The following values are all machine-learning estimates of the named functional's results, rather than calculations or measurements. Some random noise has been added.

For an interstitial Ti atom as a nearest neighbour of one Ti atom in an interstitial position in bixbyite In2O3, the association energy (energy released on pairing, with all species neutral) expected from estimated HSE06 is about -1.03 eV.
For the pair binding energy (neutral charge states, negative if unbound) for an interstitial F atom directly beside a single As atom replacing Zr in zircon, ZrSiO4, the estimated HSE06 value is about 4.03 eV.
With the estimated HSE06 functional, the binding energy (energy released when two neutral defects form a neutral pair) for As substituting for Ga as a nearest neighbour of vanadium at an interstitial site in zinc-blende GaP works out to about 1.85 eV.
Here the binding energy (neutral pair relative to its separate neutral parts, positive if bound) for GeO2 (P42/mnm) with an extra Cr atom between lattice sites sitting right next to the Nb_i defect is given by estimated HSE06 as 0.4 eV.
The estimated HSE06 number for the defect binding energy (pair and separate parts all uncharged, positive means bound) of ZnS (F-43m) in which an empty Zn lattice site has captured a single Au interstitial is 3.6 eV.
The table lists the estimated HSE06 defect-pair binding energy for the B interstitial and Ni at an interstitial site on neighbouring sites in rock-salt MgO (remark: all defects neutral) as 3.7 eV.
The table lists the estimated HSE06 complex binding energy (sum of the two neutral formation energies minus that of the neutral pair) for a single La atom replacing Mo in the first coordination shell of an extra Ag atom on the monolayer in monolayer MoS2 as 1.99 eV.
The estimated HSE06 number for the defect-pair binding energy of a defect pair in litharge-type SnO with interstitial Cu next to substitutional Zn on the Sn site (remark: all defects neutral) is about 0.0 eV.
For a system consisting of one F atom in place of a host Te atom adjacent to interstitial Co in ZnTe (F-43m), the estimated HSE06 neutral-pair binding energy (positive when the pair is more stable than its separate neutral parts) is 0.6 eV.
According to estimated HSE06, the defect-defect binding energy for a single Si atom replacing O in the first coordination shell of Br at a site normally held by O in monoclinic HfO2 (remark: all defects neutral) equals 2.5 eV.
Note on the 1NN complex of one C atom in place of a host Hf atom with a single Nb interstitial in monoclinic HfO2 (remark: all defects neutral): binding energy with estimated HSE06 is about 4.29 eV.
The estimated HSE06 data give the defect-defect binding energy for the O_S substitutional defect adjacent to the As-on-S substitution in monolayer MoS2 (remark: all defects neutral) as about 0.25 eV.
In the case of crystalline InGaZnO4, with Ga and Zn ordered in rows with one Be atom in place of a host Zn atom sitting right next to one Hf atom in place of a host Ga atom, the complex binding energy (sum of the two neutral formation energies minus that of the neutral pair) from estimated HSE06 is 0.98 eV.
With estimated HSE06, the pair binding energy for substitutional As on the S site adjacent to the Mg-on-W substitution in WS2 (P63/mmc) (remark: all defects neutral) is about 0.72 eV.
For a system consisting of cuprite Cu2O containing the Pt-on-Cu substitution and the Cr-on-Cu substitution as nearest neighbours (remark: all defects neutral), the estimated HSE06 defect-pair binding energy is about 1.2 eV.
